To the reader: each result here is what a machine-learned model estimates the named functional would give, not a calculation or measurement. Some random noise has been added.

For the interface between Nb(110) and Ta2B(101) (CuAl2 structure) containing Zr at 11.5 atoms per nm² (remark: this method has passed no lab check, and failed one on pairs that react), we find the ML-estimated r2SCAN+rVV10 relaxed separation work to be about 3.5 J/m².
We consider a pair of adjacent defects in germanium comprising Se on a host lattice site and a single Se atom replacing Ge, for which the ML-estimated HSE06 association energy (energy released on pairing, with all species neutral) is about 1.91 eV.
What does ML-estimated r2SCAN+rVV10 give for the interfacial work of separation of the Tl(0001)/V-ended VB2(0001) (aluminium diboride structure) stack with 1.2e15 H atoms per square centimetre between the layers (remark: this method has passed no lab check, and failed one on pairs that react)? 1.1 J/m2.
Our ML-estimated r2SCAN estimate of the relaxed adhesion energy (work per area to split the interface, minimized over which surface keeps the impurity) for Mo(110) deposited over Ti at a dose of 1.1e15 cm^-2 on YF3(010) (β-YF3 structure) (remark: not checked against measurements) is about 0.9 J/m2.
ML-estimated HSE06 puts the trap binding energy (last interstitial only, all species neutral, positive if trapped) for the complex formed when the Ag_i defect joins a cluster of one Bi substituted next to a vacancy in germanium at 3.26 eV.
Question: For the first-neighbour pair formed by B substituting for Si and one Cl atom in place of a host O atom in hafnon, HfSiO4 (remark: all defects neutral), what is the pair binding energy in ML-estimated HSE06? Answer: 7.28 eV.
Q: What is the ML-estimated r2SCAN+rVV10 interfacial work of separation for Ir(001) on IrO2(110) (rutile structure) with 7.5 atoms of N per square nanometre trapped beneath the film (remark: this method has passed no lab check, and failed one on pairs that react)? A: 1.2 J/m².
In the case of the nearest-neighbour pair of the S_Si substitutional defect and substitutional Li on the Si site in SiGe, the neutral-pair binding energy (positive when the pair is more stable than its separate neutral parts) from ML-estimated HSE06 is 1.77 eV.
If you need the pair dissociation energy (energy needed to split the neutral pair into isolated neutral defects) for the Co_i defect trapped at a vacancy left by a missing Sc atom in bixbyite Sc2O3, ML-estimated HSE06 gives 9.1 eV.
Applied to an extra Sc atom between lattice sites at the Si(110) face beneath a layer of Hf (hcp) (remark: an idealized interface), ML-estimated r2SCAN gives the dopant segregation energy (positive if the dopant prefers the semiconductor interior to every interface site) as -2.6 eV.
Property: incremental interstitial binding energy; system: an interstitial Mn atom bound to the dopant-decorated vacancy In3V in germanium (remark: all defects neutral); ML-estimated HSE06 value: about 2.0 eV.
For the Li(110)/N-ended ε-Fe2N-type Ta2N(-12-11) boundary decorated with Cl at a coverage of 0.17 ML (remark: not checked against measurements), the relaxed work of adhesion expected from ML-estimated r2SCAN is 2.26 J/m².
For reference, the ML-estimated r2SCAN interfacial segregation energy for the Pd_i defect at the plane of contact between amorphous Al2O3 and Si(001) (remark: an idealized interface; a learned potential made the glass) is about -0.6 eV.
Using ML-estimated r2SCAN, we find that the work of adhesion (energy per area to part the interface into relaxed surfaces, leaving the impurity where the energy is lower) for VC(110) (rock salt structure) covered first with 8.3 F atoms per square nanometre and then with RuAl(110) (remark: not checked against measurements) is about 1.9 J/m2.
[ML-estimated r2SCAN] The segregation energy (dopant energy at the best interface site minus that inside the semiconductor) for Ga substituting for Ge where GdSi meets Ge(110) (remark: an idealized interface) is -0.3 eV.
